These notes report only estimates from a machine-learned model of what the named methods would give, not calculations or measurements. Some random noise has been added.

Property: segregation energy (final minus initial energy as the dopant leaves the semiconductor interior for the best interface site); system: zinc at a site normally held by Ge at the interface of Ge(110) with an overlayer of HfSi (remark: an idealized interface); ML-r²SCAN value: -0.92 eV.
Q: What is the ML-r²SCAN dopant segregation energy (positive if the dopant prefers the semiconductor interior to every interface site) for gallium on the Ge sublattice at an interface site in the Lu5Si3/Ge(100) stack (remark: an idealized interface)? A: about -0.8 eV.
We consider Lu (hcp) on SiGe(110) with magnesium at a site normally held by Si at the interface (remark: an idealized interface), for which the ML-r²SCAN interfacial segregation energy is -1.9 eV.
Based on ML-r²SCAN, the best-site segregation energy (interface minus semiconductor interior) for the Zr2Ag/Si(100) interface with substitutional boron on the Si site (remark: an idealized interface) is estimated at -1.1 eV.
In this work, the segregation energy (minimum dopant energy over interface sites minus its energy within the semiconductor) for boron at a site normally held by Si at the NiSi2 (fluorite type)/Si(110) interface (remark: an idealized interface) at the ML-r²SCAN level is -0.3 eV.
Method: ML-r²SCAN; property: bulk-to-interface transfer energy (dopant energy at the best interface site minus that in the semiconductor); structure: indium on the Ge sublattice at the junction of Ni2Si and Ge(111) (remark: an idealized interface); value: -1.34 eV.
Here the dopant segregation energy for an interstitial iron atom at the interface of SiGe(100) with an overlayer of Sr5Ge3 (remark: an idealized interface) is given by ML-r²SCAN as -0.8 eV.
System: boron occupying one Si site located at the SiGe(100)/Mo2C (ζ-Fe2N type) boundary (remark: an idealized interface); functional: ML-r²SCAN; segregation energy (energy change on moving the dopant from inside the semiconductor to its most stable interface site): -0.9 eV.
For an interface between Pt2Ge (Fe2P type) and Si(111) containing interstitial hafnium (remark: an idealized interface), the ML-r²SCAN interface segregation energy (lowest-energy interface site minus semiconductor bulk site) is about -2.98 eV.
We report the ML-r²SCAN interface segregation energy (lowest-energy interface site minus semiconductor bulk site) for an extra tungsten atom between lattice sites where Pt3Si meets SiGe(100) (remark: an idealized interface) as -3.05 eV.
For platinum at an interstitial site at the buried interface of PtGe2-covered Si(110) (remark: an idealized interface), the dopant segregation energy (positive if the dopant prefers the semiconductor interior to every interface site) expected from ML-r²SCAN is about -1.78 eV.
Evaluating the interface segregation energy (referenced to the dopant inside the semiconductor, negative if the best interface site attracts it) for tin on the Si sublattice at the plane of contact between IrGe (MnP type) and Si(111) (remark: an idealized interface) with ML-r²SCAN gives 0.1 eV.
